Output of a DFT surrogate:

* AlBiMo₂O₇ (P1̄): ML-r2SCAN+rVV10 energy of formation -2.23 eV/atom
* NiWSiO6 (P21/m): ML-r2SCAN+U energy of formation -2.24 eV/atom
* NH₄PbCl₃ (R3): ML-r2SCAN+rVV10 energy of formation -0.91 eV/atom
* C8H16N2O3 (P-1): ML-r2SCAN+rVV10 energy of formation -0.37 eV/atom
* MgAg₁₄In (Amm2): ML-r2SCAN meta-GGA energy of formation -0.03 eV/atom
* Y3Zn4Ag2Bi2S10 (Cmmm): ML-r2SCAN meta-GGA energy of formation -1.12 eV/atom
* BaAu2O4 (I41/a): ML-r2SCAN meta-GGA energy of formation -1.16 eV/atom
* TiRe₄Si (Cmmm): ML-r2SCAN meta-GGA energy of formation -0.33 eV/atom
* AuTe₂F (Cm): ML-r2SCAN+rVV10 energy of formation -0.65 eV/atom
* MnGa35N36 (Cm): ML-r2SCAN meta-GGA energy of formation -0.61 eV/atom
* V₂P₄S₁₃ (P1̄): ML-r2SCAN+rVV10 energy of formation -0.52 eV/atom
* Zn7(HAsO4)4(AsO4)2 (P-1): ML-r2SCAN meta-GGA energy of formation -1.45 eV/atom
* MnGe₂Se₄ (Cc): ML-r2SCAN meta-GGA energy of formation -0.42 eV/atom
* NiFe₃O₆ (P1): ML-r2SCAN+U energy of formation -1.48 eV/atom
* Al₂VRh₅B₂ (P4/mbm): ML-r2SCAN meta-GGA energy of formation -0.72 eV/atom
* Sn₇AsRh₃Au (Pmm2): ML-r2SCAN+rVV10 energy of formation -0.29 eV/atom
* Zr₃Ti₉Ga₃NiMo₆Rh₂ (P3m1): ML-r2SCAN meta-GGA energy of formation -0.41 eV/atom
* KNbH₈C₇O₈ (P1̄): ML-PBE0 energy of formation -0.98 eV/atom
* In4Cu2Mo3O15 (Pna21): ML-r2SCAN meta-GGA energy of formation -1.75 eV/atom
* Tl₂ZrTe₃ (P3̄m1): ML-r2SCAN+rVV10 energy of formation -0.73 eV/atom
* Ba3Bi4O12 (Im-3): ML-r2SCAN meta-GGA energy of formation -1.76 eV/atom
* La2MgPt (Amm2): ML-r2SCAN meta-GGA energy of formation -0.67 eV/atom
* KZn₄RuPt (P4/mmm): ML-r2SCAN meta-GGA energy of formation -0.19 eV/atom
* Sc₆Ni₅Ge (Cmmm): ML-r2SCAN meta-GGA energy of formation -0.50 eV/atom
* Lu₅Ge₄S₁₄ (P1̄): ML-r2SCAN+rVV10 energy of formation -1.40 eV/atom
* K₂Ag₄Se₃ (C2/m): ML-r2SCAN meta-GGA energy of formation -0.60 eV/atom
* LaMg2Pd9 (P63/mmc): ML-r2SCAN meta-GGA energy of formation -0.54 eV/atom
* CaAgZn₅ (Pnma): ML-r2SCAN meta-GGA energy of formation -0.22 eV/atom
* Ba₃SrCa₂Mg₃ (Imma): ML-r2SCAN meta-GGA energy of formation -0.01 eV/atom
* Ga₂S₅ (C2/m): ML-HSE06+D3 energy of formation -0.44 eV/atom
* BaLaZn2CN (R3m): ML-r2SCAN+rVV10 energy of formation -0.47 eV/atom
* BaCaOTe (P21/c): ML-HSE06+D3 energy of formation -2.42 eV/atom